A fitted model's guesses (not simulated directly).

monoclinic Ca2O18P6Pb in C2/c, monoclinic was studied in ML-r2SCAN+U, where its max. phonon frequency equals 1338 1/cm.
Within ML-r2SCAN meta-GGA, hexagonal CInV2 in P63/mmc, hexagonal is found to have a max. phonon frequency of 693 1/cm.
Within ML-r2SCAN meta-GGA, AgCrZrS4 in P3221 is found to have a max. phonon frequency of 370 1/cm.
Within ML-r2SCAN meta-GGA, ScRh2In in Amm2 is found to have a max. phonon frequency of 260 1/cm.
Within ML-r2SCAN meta-GGA, tetragonal CuRh2Sc in P4/mmm, tetragonal is found to have a max. phonon frequency of 274 1/cm.
Cr10Si9Sn6Mo15 in I4/mcm was studied in ML-r2SCAN meta-GGA, where its max. phonon frequency equals 420 1/cm.
orthorhombic MnNbO6Tm in Pbcn, orthorhombic was studied in ML-r2SCAN+U, where its max. phonon frequency equals 836 1/cm.
orthorhombic MgN3Na3Sr2 in Amm2, orthorhombic was studied in ML-r2SCAN+rVV10, where its max. phonon frequency equals 554 1/cm.
orthorhombic BiCu3IO8S2 in Pmmn, orthorhombic was studied in ML-r2SCAN+rVV10, where its max. phonon frequency equals 1112 1/cm.
tetragonal AsCuGa2S2 in I-4m2, tetragonal was studied in ML-r2SCAN meta-GGA, where its max. phonon frequency equals 357 1/cm.
Within ML-r2SCAN meta-GGA, rhombohedral CaLu2O7Sb2 in R32, rhombohedral is found to have a max. phonon frequency of 792 1/cm.
monoclinic Bi2CsRb in P21, monoclinic was studied in ML-r2SCAN meta-GGA, where its max. phonon frequency equals 128 1/cm.
Within ML-r2SCAN+rVV10, monoclinic Ba2CdSb4Te12Zn2 in Cm, monoclinic is found to have a max. phonon frequency of 203 1/cm.
cubic FeIr3Mo12 in Pm-3n, cubic was studied in ML-r2SCAN meta-GGA, where its max. phonon frequency equals 291 1/cm.
Within ML-r2SCAN+U, monoclinic Gd3Li4Mn7O32Si4Te3 in C2, monoclinic is found to have a max. phonon frequency of 1032 1/cm.
cubic Mg2O7Sb2 in Fd-3m, cubic was studied in ML-r2SCAN meta-GGA, where its max. phonon frequency equals 874 1/cm.